ML-r2SCAN+rVV10 shifted to the HSE06 gap gives Mo2WTe6 [Cm] a zero-frequency electronic refractive index of 3.85. ML-r²SCAN predicts that YPd2Ga2 [Pbam] has a minimum unscreened ħω_p over polarizations of 3.11 eV. ML-r2SCAN+rVV10 gives a film of TaS2(0001) (P63/mmc) on ZrO2(001) (P42/nmc) a shortest film–substrate distance of 2.96 Å. ML-r²SCAN gives GaMg4N2 [Cmcm] an ε″ (interband, 1.25 eV) of 9.1. ML-r2SCAN with HSE06 band edges predicts that the Dy_Ga defect in Ga6Ca5O14 [P21/c] (in the growth regime where the defect forms most readily) (remark: further charges may be stable) has a formation energy (charge +1, Fermi level at VBM) of 0.02 eV. ML-r²SCAN gives K2Bi2B2P4O18H2 [P-1] a 12 component of the elastic stiffness tensor in Voigt notation of 27 GPa. ML-r²SCAN predicts that Ag2AlP2O8 [Cmmm] has a hole effective mass along [001] of 3.1 m0. ML-r²SCAN gives Mg3ScY2 [P4/mmm] an ε″ (interband, 5 eV) of 5.00.